Machine-learning estimates, not calculations

We ran ML-estimated r2SCAN+rVV10 on a film of Pt(100) on Sb₂S₃(100) (remark: this method failed a lab check: work of separation) and found that its interfacial work of separation is 1.96 J/m².
When I4/mcm W2B(101) on P63/mmc Ti2GaN(10-11) is calculated with ML-estimated r2SCAN+rVV10, the interfacial work of separation is 3.82 J/m².
When P42/mnm Ti2N(210) on F-43m SiC(110) is calculated with ML-estimated r2SCAN+rVV10 (remark: this method failed a lab check: work of separation), the interfacial work of separation is 3.88 J/m².
We ran ML-estimated r2SCAN+rVV10 on a film of YB₁₂(111) on W₂C(010) and found that its interfacial work of separation is 5.45 J/m².
We ran ML-estimated r2SCAN+rVV10 on a film of LaRh(010) on Ti(101̄0) and found that its interfacial work of separation is 2.69 J/m².
We ran ML-estimated r2SCAN+rVV10 on a film of Ag(111) on bcc W(110) and found that its interfacial work of separation is 3.14 J/m².
When the Zr-terminated orthorhombic perovskite-type SrZrO₃(010)/Rh(111) interface is calculated with ML-estimated r2SCAN+rVV10 (remark: this method failed a lab check: a work of adhesion's change between two substrates), the interfacial work of separation is 1.64 J/m².
We ran ML-estimated r2SCAN+rVV10 on a film of WSi₂(110) on ZnSe(111)B (remark: this method failed a lab check: work of separation) and found that its interfacial work of separation is 1.21 J/m².
When a film of TaBO₄(110) on SmSF(001) is calculated with ML-estimated r2SCAN+rVV10, the interfacial work of separation is 0.65 J/m².
We ran ML-estimated r2SCAN+rVV10 on Cmcm HfGe2(010) on Fd-3m LaRh2(110) and found that its interfacial work of separation is 3.45 J/m².
When Fm-3m Rh(110) on Fm-3m CaF2(111) is calculated with ML-estimated r2SCAN+rVV10 (remark: this method failed a lab check: work of separation), the interfacial work of separation is 0.6 J/m².
When Fm-3m InTe(100) on P4/mmm MnPt(001) is calculated with ML-estimated r2SCAN+rVV10, the interfacial work of separation is 2.24 J/m².